{"compound": "(11-20)-oriented rhombohedral TiZr3Ru4 surface", "space_group": "R-3m", "method": "ML-r²SCAN", "work function [eV]": 4.2}
{"compound": "monolayer SnS on PdBi2", "method": "ML-r²SCAN+rVV10", "unrelaxed work of separation [J/m²]": 0.4}
{"compound": "LaPt2 on ZnO(10-10)", "method": "ML-r²SCAN with HSE06 band edges", "remark": "this method failed a lab check", "electron barrier [eV]": -0.2}
{"compound": "crystalline Ni3Cd electrode on a-Al2O3", "method": "ML-r²SCAN", "remark": "a learned potential made the glass; this method failed a lab check", "effective work function [eV]": 4.5}
{"compound": "(111)-oriented cubic Mg3CrN surface", "space_group": "Pm-3m", "method": "ML-r²SCAN", "work function [eV]": 4.1}
{"compound": "triclinic Sr4Zr3TiO12", "space_group": "P-1", "method": "ML-G0W0 with spin-orbit coupling", "predicted band gap [eV]": 4.7}
{"compound": "monoclinic SrBiVO5", "space_group": "P21", "method": "ML-r²SCAN", "electronic permittivity": 3.9}
{"compound": "NaMnCrF6", "space_group": "P321", "method": "ML-r²SCAN+U, with HSE06's ε∞", "static dielectric constant": 5.7}